Surrogate-model predictions

monoclinic HfO2, complex formed by an I substitutional on O and a Mg substitutional on Hf (I(O)–Mg(Hf)) | ML-estimated HSE06 hybrid DFT (remark: shallow levels aren't counted) | transition level ε(+5/+3) measured down from the CBM 5.18 eV
Si, complex formed by a Co interstitial and a Na interstitial (Co(i)–Na(i)) | estimated HSE06 hybrid DFT (remark: shallow levels aren't counted) | transition level ε(+1/0) measured down from the CBM 0.12 eV
anatase TiO2, complex formed by a Li substitutional on Ti and a Sr substitutional on Ti (Li(Ti)–Sr(Ti)) | ML-estimated HSE06 hybrid DFT (remark: shallow levels aren't counted) | transition level ε(0/-1) measured down from the CBM 2.37 eV
GaP, complex formed by a Ga vacancy and a F interstitial (V(Ga)–F(i)) | estimated HSE06 hybrid DFT (remark: shallow levels aren't counted) | transition level ε(0/-1) measured down from the CBM 1.53 eV
rhombohedral LaAlO3 (#167), complex formed by a Cu substitutional on Al and an O vacancy (Cu(Al)–V(O)) | surrogate HSE06 hybrid DFT (remark: shallow levels aren't counted) | transition level ε(+2/+1) measured down from the CBM 4.51 eV
alpha-quartz SiO2 (P3221), Al on Si's site next to interstitial Li | ML-estimated HSE06 hybrid DFT (remark: shallow levels aren't counted) | transition level ε(0/-2) measured down from the CBM 0.24 eV
2H-MoS2, complex formed by a B substitutional on Mo and a C substitutional on S (B(Mo)–C(S)) | ML-predicted HSE06 hybrid DFT (remark: shallow levels aren't counted) | transition level ε(+1/0) measured down from the CBM 1.35 eV
monoclinic Ga2O3, complex formed by a Zn substitutional on Ga and a vanadium interstitial | ML-HSE06 hybrid DFT (remark: shallow levels aren't counted) | transition level ε(+1/0) measured down from the CBM 0.53 eV
monoclinic ZrO2 (P21/c), Ge on Zr's site next to O on Zr's site | surrogate HSE06 hybrid DFT (remark: shallow levels aren't counted) | transition level ε(+1/0) measured down from the CBM 3.66 eV
MgO (Fm-3m), C on O's site next to interstitial Na | ML-predicted HSE06 hybrid DFT (remark: shallow levels aren't counted) | transition level ε(+3/+1) measured down from the CBM 4.69 eV
GaN, complex formed by a Si substitutional on Ga and a Fe interstitial (Si(Ga)–Fe(i)) | ML-predicted HSE06 hybrid DFT (remark: shallow levels aren't counted) | transition level ε(+3/+2) measured down from the CBM 2.85 eV
tungstenite (WS2) (#194), complex formed by a F substitutional on S and a Se substitutional on S (F(S)–Se(S)) | ML-HSE06 hybrid DFT (remark: shallow levels aren't counted) | transition level ε(+1/0) measured down from the CBM 0.86 eV
sapphire (Al2O3), complex formed by a S substitutional on O and a Sc substitutional on Al (S(O)–Sc(Al)) | ML-estimated HSE06 hybrid DFT (remark: shallow levels aren't counted) | transition level ε(+4/+2) measured down from the CBM 7.44 eV